Output of a DFT surrogate (not calculations).

When Hf7TeO16 (P1) is calculated with ML-DFT-r2SCAN, the predicted E_gap is 3.62 eV.
When LaAlMo2O9 (Cmce) is calculated with ML-r2SCAN+U, the electron effective mass is 3.5 m0.
When amorphous Al45Hf31Si24 oxide is calculated with ML-r2SCAN+rVV10 (remark: a learned potential made the glass), the energy of formation ΔEf is -3.30 eV atom⁻¹.
We ran ML-DFT-r2SCAN on La3Si5ON9 (Pbcm) and found that its high-frequency relative permittivity is 5.22.
We ran ML-r2SCAN with hybrid band edges on the a-Sm0.8B0.2O1.5/Si3Ge interface (remark: a learned potential made the glass; this method failed a lab check; 4f levels left out) and found that its CBM of Sm0.8B0.2O1.5 relative to Si3Ge is 2.12 eV.
We ran ML-DFT-HSE06 on Sn on In's site in CuInO2 (R-3m) (remark: further charges may be stable) and found that its donor level (+1/0) above Ev is 1.60 eV.
We ran ML-r2SCAN with HSE06's shift on amorphous magnesium zirconium oxynitride (Zr/(Mg+Zr) = 0.48, N/(N+O) = 0.17) (remark: a learned potential made the glass; this method failed a lab check) and found that its predicted E_Tauc is 3.96 eV.
We ran ML-DFT-r2SCAN on LaIrRhSi2 (I-4m2) and found that its bulk modulus B0 is 143 GPa.
When the (311) face of Ti2In3Ag3 (Fm-3m) is calculated with ML-RPBE, the HCOO adsorption energy using the revised PBE functional of Hammer, Hansen and Nørskov is -2.33 eV.
We ran ML-r2SCAN+rVV10 with HSE06 band edges on a SrGeTeO6(11-22) (P312)/BaSnO3(100) (Pm-3m) heterostructure, lattice match 3 and found that its VBM of SrGeTeO6 relative to BaSnO3 is -1.13 eV.
When the interface of Al0.3125Ga0.6875As0.5625P0.4375 with Al0.875Ga0.125As0.4375Sb0.5625 on In0.25Ga0.75As(001) is calculated with ML-HSE06 + SOC (remark: this method failed a lab check), the CBM of Al0.875Ga0.125As0.4375Sb0.5625 relative to Al0.3125Ga0.6875As0.5625P0.4375 is 0.10 eV.
We ran ML-r2SCAN+rVV10 on Ba4Nd6Zr9Sn2Cl6O30 (Pbcn) (remark: 4f levels left out) and found that its predicted E_gap is 2.63 eV.
We ran ML-DFT-r2SCAN on MgAu3Ge (P-1) and found that its heat of formation is -0.19 eV atom⁻¹.
When Cr3In5Ga10Bi2O30 (Cm) is calculated with ML-DFT-HSE06, the high-frequency relative permittivity is 4.20.
We ran ML-DFT-r2SCAN on a dilute Fe impurity in W (Im-3m) and found that its enthalpy of solution from the pure element is 0.96 eV.
When a film of CoAl(110) on rutile-structured SiO2(110) is calculated with ML-r2SCAN+rVV10 (remark: this method failed a lab check), the interface separation energy is 1.11 J m-2.
When the (10-11) face of Sc6Te2Se (P-62m) is calculated with ML-DFT-r2SCAN, the specific surface energy is 0.98 J m-2.
When TaNb2P3O15 (Cmcm) is calculated with ML-r2SCAN and HSE06, the high-frequency relative permittivity is 3.39.
We ran ML-r2SCAN+U on Li11Ti2Fe3W7O35 (C2/m) and found that its electron effective mass is 6.8 m0.
When the Y3Au2–ZnO(10-10) interface is calculated with ML-DFT-r2SCAN, the specific interfacial energy is -4.61 J m-2.
When the (010) surface of MgZn2S3 (Cc) (from the bulk band edges) is calculated with ML-DFT-HSE06, the valence band maximum below the vacuum level is 6.90 eV.
When the Si–Fe antisite pair in Fe11Si10 (I4/mmm) (charge: 0) is calculated with ML-DFT-r2SCAN, the formation energy of a close antisite pair is 1.69 eV.
We ran ML-r2SCAN+rVV10 with HSE06 band edges on V_{In} in Ca10In2Se13 (I41/acd) (in the growth environment that most promotes this defect) (remark: further charges may be stable) and found that its formation energy ΔEf with the Fermi level at the center of the bandgap is 1.80 eV.
We ran ML-DFT-r2SCAN on the crystalline Hf3Al/a-ZrO2 interface (remark: a learned potential made the glass) and found that its rigid work of separation is 4.38 J m-2.
When Ba2(H2PO3)2(La2O4) (C2/c) is calculated with ML-r2SCAN+rVV10, the mh* is 4.9 m0.
When the Zr2Cu–AlGaAs2(001) interface is calculated with ML-r2SCAN with HSE06 band edges (remark: this method failed a lab check), the φBn is 0.71 eV.
When La8Ga2PN5 (Cmmm) is calculated with ML-DFT-PBEsol, the heat of formation is -1.20 eV atom⁻¹.
We ran ML-DFT-r2SCAN on a dilute Ti impurity in Hf (Im-3m) and found that its enthalpy of solution from the pure element is 0.32 eV.
We ran ML-r2SCAN+rVV10 with HSE06 band edges on Sb2Te3 monolayer supported on HfN(100) (remark: this method failed a lab check) and found that its φBn is -0.41 eV.
When Th4Pd15Mg (P4/mmm) is calculated with ML-DFT-r2SCAN, the heat of formation is -0.89 eV atom⁻¹.
We ran ML-DFT-r2SCAN on Ba6Au3Sn (P21/m) and found that its predicted E_gap is 0.00 eV.
We ran ML-DFT-r2SCAN on the (102) surface of Na2SrGeS4 (I-42m) and found that its specific surface energy is 0.47 J m-2.